Formula & Space group & Case & Functional & Remark & Result \\
\hline
ErSb in contact with GaAs(110) & - & - & ML-DFT-r2SCAN & - & specific interfacial energy 0.32 J m⁻² \\
Ba5Pd6 & Cmmm & - & ML-DFT-r2SCAN & - & estimated VBM–CBM gap 0.00 eV \\
Y$_{2}$Cu$_{19}$Si$_{6}$Au$_{3}$ & R3 & - & ML-DFT-r2SCAN & - & shear modulus μ 55 GPa \\
Ca2Rh2Zn3 & C2/m & - & ML-DFT-r2SCAN & - & ΔE$_{f}$ -0.47 eV/atom \\
amorphous Y51Zr43Ni6 oxide & - & - & ML-DFT-r2SCAN & a learned potential made the glass & static relative permittivity 21.0 \\
Te$_{0.54}$Ge$_{0.31}$Si$_{0.15}$ glass & - & - & ML-r²SCAN+D3 & a learned potential made the glass & estimated bandgap energy with band tails omitted 1.06 eV \\
PdAs$_{2}$ in contact with 4H-SiC(000$\bar{1}$) & - & - & ML-r²SCAN with HSE06 band edges & this method failed a lab check & φ$_{Bn}$ 1.48 eV \\
Y$_{3}$SbO$_{4}$ (1 1 0) surface & I$\bar{4}$2m & - & ML-r²SCAN+U & - & surface energy σ 0.84 J m⁻² \\
Sm$_{2}$Co$_{2}$Hg (2 0 1) surface & P4/mbm & - & an ML model of the study of adsorption in HSE06 (starting from r²SCAN+rVV10's structures) & - & HSE06-calculated sulfur adsorption energy ΔE_S -2.79 eV \\
Se$_{0.51}$Ge$_{0.33}$As$_{0.16}$ glass & - & - & ML-r²SCAN+D3 & a learned potential made the glass & energy of formation -0.11 eV/atom \\
Cu2GaF6 & P-1 & - & ML-DFT-HSE06 & - & estimated VBM–CBM gap 0.40 eV \\
cubic ZnTe(111)B with a cubic SrTe(100) overlayer & - & - & ML-r²SCAN+rVV10 with HSE06 band edges & - & valence band discontinuity ΔE$_{v}$ (positive if higher in SrTe) -0.37 eV \\
tetragonal Ni$_{3}$P(100)/tetragonal Bi$_{2}$O$_{2}$Se(112) interface, fit 2 & - & - & ML-r²SCAN+rVV10 & this method failed a lab check & work of separation W$_{sep}$ 1.49 J m⁻² \\
rhombohedral RbLuS$_{2}$(0001) with a tetragonal Ba$_{2}$CaWO$_{6}$(101) overlayer & - & - & ML-r²SCAN+rVV10 with HSE06 band edges & - & valence band discontinuity ΔE$_{v}$ (positive if higher in Ba$_{2}$CaWO$_{6}$) -0.85 eV \\
stack with a mixed oxide of boron (50%) and thulium (50%) between amorphous SiO$_{2}$ and amorphous HfO$_{2}$ & - & - & ML-DFT-r2SCAN & a learned potential made the glass; this method failed a lab check; the HfO2 is largely crystalline & V$_{t}$ shift -0.191 V \\
Te$_{0.42}$Se$_{0.24}$As$_{0.2}$Si$_{0.14}$ glass & - & - & ML-r²SCAN+D3 & a learned potential made the glass & energy of formation -0.04 eV/atom \\
Si$_{0.45}$B$_{0.43}$Sn$_{0.12}$O$_{1.78}$ glass & - & - & ML-r²SCAN+rVV10 & a learned potential made the glass & mass per unit volume 2.57 g cm⁻³ \\
Li$_{2}$RbPTe$_{4}$ & #121 & $\mathrm{V_{Te}}$ & ML-DFT-HSE06 & further charges may be stable & trap level E$_{t}$ − E$_{v}$ (0/1+) 0.31 eV \\
Ta$_{3}$Nb$_{2}$V (1 0 1) surface & C2/m & - & ML-DFT-PBEsol & - & surface energy σ 2.61 J m⁻² \\
zirconium aluminum oxynitride glass (Al/(Zr+Al) = 0.24, N/(N+O) = 0.5) & - & - & ML-r²SCAN with HSE06's shift & a learned potential made the glass; this method failed a lab check & estimated Tauc gap 3.15 eV \\
Mg$_{2}$Si$_{3}$B$_{7}$ & P2$_{1}$/c & - & ML-DFT-HSE06 & - & high-frequency relative permittivity 9.9 \\
Nd$_{6}$Zn$_{54}$InGa$_{2}$ & C2/m & - & ML-DFT-r2SCAN & - & B$_{0}$ 88 GPa \\
Na$_{4}$OI$_{2}$ & I4/mmm & - & ML-r²SCAN and r²SCAN+rVV10 & - & total (electronic + ionic) dielectric constant 7.6 \\
BeCN2 & I-42d & C and N on each other's sites, charge: 0 & ML-DFT-r2SCAN & - & E$_{f}$ (close antisite pair) 2.41 eV \\